Estimated by a model fitted to DFT

surrogate r2SCAN run on SiC [P63mc], carbon-vacancy-assisted migration of carbon-site titanium, 4H, neutral charge state finished: migration barrier = 4.88 eV
ML-estimated r2SCAN run on GaP [F-43m], gallium-vacancy-assisted migration of gallium-site zirconium, zinc-blende, 2- charge state finished: migration barrier = 2.13 eV
estimated r2SCAN run on Si [Fd-3m], silicon-vacancy-assisted migration of silicon-site zirconium, diamond-cubic, neutral charge state finished: migration barrier = 2.28 eV
estimated r2SCAN run on Ti [P63/mmc], titanium-vacancy-assisted migration of titanium-site nitrogen, hcp finished: migration barrier = 1.43 eV
ML-estimated r2SCAN run on BeO [P63mc], oxygen-vacancy-assisted migration of oxygen-site carbon, wurtzite, 2- charge state finished: migration barrier = 5.24 eV
estimated HSE06 run on Al2O3 [C2/m], Sb migration by the interstitial mechanism, θ-phase, charge +1 finished: migration barrier = 0.5 eV
surrogate r2SCAN run on BN [F-43m], interstitial niobium diffusion, zinc-blende, neutral charge state finished: migration barrier = 1.99 eV
surrogate r2SCAN run on Y2O3 [Ia-3], oxygen-vacancy-assisted migration of oxygen-site iodine, bixbyite, 1+ charge state finished: migration barrier = 2.51 eV
ML-estimated r2SCAN run on HfO2 [P21/c], interstitial tungsten diffusion, monoclinic, 3+ charge state finished: migration barrier = 2.81 eV
ML-estimated r2SCAN run on ZrSiO4 [I41/amd], interstitial vanadium diffusion, zircon-type, 2+ charge state finished: migration barrier = 0.85 eV
surrogate r2SCAN run on CaF2 [Fm-3m], calcium-vacancy-assisted migration of calcium-site silicon, fluorite-type, 2- charge state finished: migration barrier = 1.8 eV
ML-predicted r2SCAN run on Cu2O [Pn-3m], interstitial nitrogen diffusion, cuprite, 3- charge state finished: migration barrier = 0.99 eV
surrogate r2SCAN run on Ge [Fd-3m], Ti migration by the interstitial mechanism, diamond-cubic, charge +4 finished: migration barrier = 1.21 eV
surrogate HSE06 run on GeO2 [P42/mnm], germanium-vacancy-assisted migration of germanium-site carbon, rutile, 4- charge state finished: migration barrier = 2.82 eV
surrogate HSE06 run on InP [F-43m], phosphorus-vacancy-assisted migration of phosphorus-site chlorine, zinc-blende, 1+ charge state finished: migration barrier = 2.26 eV
ML-predicted r2SCAN run on Y3Al5O12 [Ia-3d], interstitial bromine diffusion, garnet, 3+ charge state finished: migration barrier = 1.56 eV
surrogate r2SCAN run on ZrO2 [P21/c], interstitial chromium diffusion, monoclinic, 6+ charge state finished: migration barrier = 2.06 eV
estimated HSE06 run on Ga2O3 [C2/m], interstitial palladium diffusion, β-phase, 2+ charge state finished: migration barrier = 0.92 eV
surrogate HSE06 run on ZnTe [F-43m], interstitial carbon diffusion, zinc-blende, neutral charge state finished: migration barrier = 0.76 eV
ML-estimated r2SCAN run on ordered In0.5Ga0.5As [P-4m2], interstitial hydrogen diffusion, ordered zinc-blende, 1- charge state finished: migration barrier = 0.73 eV